Rough figures, taken from calculations and perturbed at random.

If approximate r2SCAN is used for the Ge/Si<sub>0.25</sub>Ge<sub>0.75</sub>(001) heterojunction with an interfacial Ge or Si atom replaced by Ga (0.79×10¹⁴ cm⁻²) (remark: the alloy is an ordered stand-in), the resulting segregation energy from bulk Si<sub>0.25</sub>Ge<sub>0.75</sub> is about -0.13 eV.
The segregation energy from bulk GaAs obtained with approximate HSE06 for substitutional Al on the Ga or In site at the In<sub>0.5</sub>Ga<sub>0.5</sub>P/GaAs(001) heterointerface (1.56×10¹⁴ cm⁻²) is about -0.11 eV.
Approximate r2SCAN segregation energy from bulk Al<sub>0.25</sub>Ga<sub>0.75</sub>As for an interstitial chlorine atom at the interface of Al<sub>0.25</sub>Ga<sub>0.75</sub>As grown on (001)-oriented GaAs (1.56×10¹⁴ cm⁻²): 0.0 eV.
Q: What is the approximate r2SCAN energy change on moving the impurity from bulk germanium to the interface for substitutional Sn on Ge or Si sites at the Ge/Si(111) interface (0.65×10¹⁴ cm⁻²)? A: about -0.14 eV.
Within approximate r2SCAN, the segregation energy from bulk GaAs for Mg in place of Ga or In at the interface of In0.5Ga0.5P on GaAs(001) (1.56×10¹⁴ per cm²) comes to about -0.19 eV.
With the approximate HSE06 functional, the segregation energy from bulk Si<sub>0.5</sub>Ge<sub>0.5</sub> for Si<sub>0.5</sub>Ge<sub>0.5</sub> on (111) Si with Al substitution for either Ge or Si at the interface (1.95×10¹⁴ cm⁻²) (remark: the alloy is an ordered stand-in) works out to about 0.05 eV.
With exchange and correlation described by approximate HSE06, the segregation energy from bulk Si<sub>0.5</sub>Ge<sub>0.5</sub> for Si<sub>0.5</sub>Ge<sub>0.5</sub> on Ge(001) with a substitutional Pb impurity (Ge or Si site) at the interface (1.55×10¹⁴ cm⁻²) (remark: the alloy is an ordered stand-in) is 0.04 eV.
This section concerns substitutional Tl on Ge or Si sites at the Ge/Si(111) interface (1.95×10¹⁴ cm⁻²), whose energy change on moving the impurity from bulk germanium to the interface in approximate HSE06 is about 0.11 eV.
For Sn in place of Al, Ga or In at the interface of In0.5Al0.5P on In0.5Ga0.5P(001) (0.78×10¹⁴ per cm²), we find the approximate r2SCAN segregation energy from bulk In<sub>0.5</sub>Ga<sub>0.5</sub>P to be about 0.00 eV.
Question: For the F interstitial at the interface between Ge and the Si(110) substrate (0.8×10¹⁴ cm⁻²), what is the energy change on moving the impurity from bulk germanium to the interface in approximate r2SCAN? Answer: 0.1 eV.
Applied to the Na interstitial at the interface between GaAs and the Ge(001) substrate (1.55×10¹⁴ cm⁻²), approximate HSE06 gives the energy change on moving the impurity from bulk germanium to the interface as about 0.0 eV.
Turning to substitutional Cd on the Al, Ga or In site at the In<sub>0.5</sub>Al<sub>0.5</sub>P/In<sub>0.5</sub>Ga<sub>0.5</sub>P(001) heterointerface (0.78×10¹⁴ cm⁻²), the approximate r2SCAN segregation energy from bulk In<sub>0.5</sub>Ga<sub>0.5</sub>P amounts to 0.04 eV.
With approximate r2SCAN, the segregation energy from bulk In<sub>0.5</sub>Al<sub>0.5</sub>As for substitutional Fe on the Al, Ga or In site at the In<sub>0.5</sub>Al<sub>0.5</sub>As/In<sub>0.5</sub>Ga<sub>0.5</sub>As(001) heterointerface (1.44×10¹⁴ cm⁻²) is about 0.0 eV.
For the energy change on moving the impurity from bulk silicon to the interface of Be_Si at the GaP/Si(001) heterointerface (0.84×10¹⁴ cm⁻²), approximate r2SCAN yields about -1.35 eV.
